# Machine-learning estimates for real and hypothetical materials

crystal & space group & case & method & remark & result \\
\hline
Be5Mg7P8 & P-4m2 & - & an ML model of an optimally tuned hybrid with r²SCAN's spin-orbit coupling & - & predicted band gap Eg 1.83 eV \\
barium fluoride (111) [Fm-3m]/YZn (100) [Pm-3m] interface & - & - & ML-r²SCAN+rVV10 & this method failed a lab check & work of separation 0.93 J m⁻² \\
Sm2Te5Pd30Se4 & P-4m2 & - & ML-r²SCAN+rVV10 & - & shear modulus of elasticity 31.2 GPa \\
lithium (110) [Im-3m]/Ba4Sb2O (001) [I4/mmm] interface & - & - & ML-r²SCAN+rVV10 & this method failed a lab check & work of separation 0.57 J m⁻² \\
RbBS3 & P21/c & Cl incorporated on the S sublattice & ML-r²SCAN with HSE06 band edges & further charges may be stable & E(+/0) - E_VBM 1.23 eV \\
AlMoPd7Bi24 & R3 & (02-21) surface & ML-r²SCAN+rVV10 & - & specific surface energy 0.70 J m⁻² \\
indium(III) borate (InBO3) & R-3c & C incorporated on the O sublattice & ML-HSE & further charges may be stable & E(+/0) - E_VBM 2.69 eV \\
nickel (001) bonded to iridium oxide (100) & - & - & ML-r²SCAN+rVV10 & this method failed a lab check & work of separation 3.48 J m⁻² \\
KThTePSeS2 & P2/c & - & ML-HSE & - & predicted band gap Eg 2.00 eV \\
amorphous SiO2-TiO2-Li2O (molar ratio 60:28.9:11.1) & - & - & ML-r²SCAN+rVV10 & a learned potential made the glass & Young modulus 71 GPa \\
amorphous SiO2/HfO2 stack with a layer of titanium oxide at a cation areal density of 3.6×10¹⁴ cm⁻² & - & - & ML-r²SCAN & a learned potential made the glass; this method failed a lab check; the HfO2 is largely crystalline & change in threshold voltage -0.090 V \\
amorphous Al0.66Si0.34O1.15N0.34 & - & - & ML-r²SCAN & a learned potential made the glass & static relative permittivity 7.9 \\
amorphous hafnium oxide/crystalline tantalum carbide interface & - & - & ML-r²SCAN & a learned potential made the glass & work of separation W_sep without relaxation 1.99 J m⁻² \\
(201) Co5GaAl2B2 surface & P4/mbm & - & ML-r²SCAN & - & specific surface energy 2.36 J m⁻² \\
ZnMoO3 & P21/c & - & ML-r²SCAN+U & - & αV/3 at 300 K 6.9 10⁻⁶/K \\
gallium arsenide/In0.875Ga0.125As0.3125P0.6875 grown on InP(001) & - & - & ML-HSE06+SOC & this method failed a lab check & valence band lineup (GaAs measured from In0.875Ga0.125As0.3125P0.6875) 0.42 eV \\
hafnium digermanide (HfGe2) & P6222 & - & ML-PBEsol+SOC & - & bulk resistivity at room temperature 18.6 μΩ-cm \\
Zr3Ir/SiGe (001) metal-semiconductor junction & - & - & ML-r²SCAN with HSE06 band edges & this method failed a lab check & Schottky barrier Φn 0.41 eV \\
amorphous ZrO2/HfO2-doped SiO2 (5 mol% ZrO2 and 4 mol% HfO2) & - & - & ML-r²SCAN with HSE06's shift & a learned potential made the glass; this method failed a lab check & predicted Eg (Tauc) 6.36 eV \\
arsenic (0001) [R-3m]/copper aluminum diselenide (101) [I-42d] & - & - & ML-r²SCAN+rVV10 with HSE06 band edges & this method failed a lab check & Schottky barrier Φn 1.13 eV \\
Ca5Ag3 on O-terminated diamond(001) & - & - & ML-r²SCAN & - & specific interface energy γi -4.75 J m⁻² \\
Ti2CCl2/1L-BiOBr contact & - & - & ML-r²SCAN+rVV10 & - & ideal work of separation (unrelaxed) 0.23 J m⁻² \\
Ni4MgGa2Tl2O4(AsO4)4 & P1 & - & ML-r²SCAN+U & - & predicted band gap Eg 2.49 eV \\
La2Sn5/cadmium telluride (110) metal-semiconductor junction & - & - & ML-r²SCAN with HSE06 band edges & this method failed a lab check & Schottky barrier Φn 0.00 eV \\